Neural-network predictions for real and hypothetical materials (not first-principles results):

Within ML-r²SCAN, Hf2RuMn2 intermetallic (P4/mbm) is found to have an elastic shear modulus of 66 GPa.
C10H9BrN4OS (P-1) was studied in ML-r2SCAN+U+rVV10, where its elastic shear modulus equals 5.6 GPa.
Fe3CoSb4 (iron cobalt antimonide) (P2/m) was studied in ML-r²SCAN, where its elastic shear modulus equals 54 GPa.
K5V3F14 (Cccm) was studied in ML-r2SCAN+U, where its elastic shear modulus equals 19.9 GPa.
Within ML-r²SCAN, BiIn2MoO8 (bismuth indium molybdenum oxide) (Cmmm) is found to have an elastic shear modulus of 72 GPa.
TiVCl6 (titanium vanadium chloride) (P-31c) was studied in ML-r2SCAN+D3, where its elastic shear modulus equals 9.4 GPa.
Within ML-r²SCAN, BaSrRuH6 (F-43m) is found to have an elastic shear modulus of 27.0 GPa.
Within ML-r2SCAN+rVV10, HgZn2O3 (mercury zinc oxide) (Pc) is found to have an elastic shear modulus of 22.7 GPa.
Within ML-r2SCAN+rVV10, CsK2RbNbO3F3 (I4mm) is found to have an elastic shear modulus of 18.6 GPa.
Mg2InH2 (I4/mmm) was studied in ML-r²SCAN, where its elastic shear modulus equals 25.3 GPa.
GaMo8Pt3 intermetallic (P-1) was studied in ML-r²SCAN, where its elastic shear modulus equals 106 GPa.
Within ML-r2SCAN+rVV10, NaSn4S8 (C2/m) is found to have an elastic shear modulus of 15.6 GPa.
Zr6NbC4 (zirconium niobium carbide) (C2/m) was studied in ML-r2SCAN+rVV10, where its elastic shear modulus equals 95 GPa.
Within ML-r²SCAN, Fe4Mo3Si (P4/mmm) is found to have an elastic shear modulus of 88 GPa.
Within ML-r²SCAN, LiMnFeSiN4 (I-4) is found to have an elastic shear modulus of 69 GPa.
Within ML-r²SCAN, LiHf3GaN2 (P4/nmm) is found to have an elastic shear modulus of 92 GPa.
Cs2BaW2O8 (cesium barium tungsten oxide) (R-3m) was studied in ML-r²SCAN, where its elastic shear modulus equals 12.2 GPa.
Dy4SbS2 (Cmcm) was studied in ML-r²SCAN, where its elastic shear modulus equals 39.5 GPa.
Y4Au2ThSe8 (yttrium gold thorium selenide) (Pm) was studied in ML-r2SCAN+rVV10, where its elastic shear modulus equals 26.0 GPa.
Within ML-r²SCAN, MgCl2·2H2O (C2/m) is found to have an elastic shear modulus of 11.5 GPa.
Within ML-r²SCAN, TlCr4Te8 (thallium chromium telluride) (R-3m) is found to have an elastic shear modulus of 10.8 GPa.
BePt2S3 (beryllium platinum sulfide) (I-4m2) was studied in ML-r²SCAN, where its elastic shear modulus equals 40.1 GPa.
Within ML-r2SCAN+rVV10, Ca2AsH (P4/nmm) is found to have an elastic shear modulus of 38.4 GPa.
Sr5Hf2Ta11Re8Ru4Sb13S5 (P-4m2) was studied in ML-r²SCAN, where its elastic shear modulus equals 64 GPa.